ML-r2SCAN+rVV10 predicts that H₂₉C₂₃Br₃O₁₄ (space group C2/c, no. 15) has a hole effective mass mh* of 11.0 m_0. ML-r2SCAN+rVV10 gives Ti2H12Br4HgN6 (space group C2/c) a hole effective mass mh* of 3.09 m_0. ML-r2SCAN+rVV10 predicts that C12N20O5 (space group C2) has a hole effective mass mh* of 12.3 m_0. ML-r2SCAN+rVV10 gives Cs5TlBr6 (space group C2/m) a hole effective mass mh* of 8.1 m_0. ML-r²SCAN gives Ba1 Nb1 O6 Sr1 Y1 (space group P4₂/n, no. 86) a hole effective mass mh* of 3.6 m_0. ML-r²SCAN gives FrCs₂Li₃F₆ (francium cesium lithium fluoride) (space group P4̄2m, no. 111) a hole effective mass mh* of 4.4 m_0. ML-r²SCAN predicts that Cs1 Nd1 O13 Sb2 Se2 (space group Fdd2, no. 43) has a hole effective mass mh* of 11.8 m_0. ML-r²SCAN predicts that Cd5 Cs2 O13 Si1 Ta2 (space group R3̄m, no. 166) has a hole effective mass mh* of 3.6 m_0. an ML model of a calculation of effective masses (r2SCAN on HSE06's structure, without spin-orbit coupling) predicts that Lu₃CoAlS₇ (lutetium cobalt aluminum sulfide) (space group P6₃, no. 173) has a ⟨mh*⟩ of 2.99 m_0. ML-r²SCAN predicts that H1 N1 O3 (space group Cm, no. 8) has a hole effective mass mh* of 7.1 m_0. ML-r²SCAN gives O8 Os1 P2 Pb1 (space group C2/m, no. 12) a hole effective mass mh* of 5.1 m_0. ML-r2SCAN+rVV10 gives Hf1 Se4 Te1 (space group P2/m, no. 10) a hole effective mass mh* of 0.317 m_0.